Within ML-r2SCAN+rVV10, orthorhombic BaPdGe2(010) surface [Pmmn, #59] is found to have a surface energy of 0.9 J/m2.
tetragonal Hf4Zr2Zn4Co3Ag2(201) surface [P4/mbm, #127] was studied in ML-r²SCAN, where its surface energy equals 1.9 J/m2.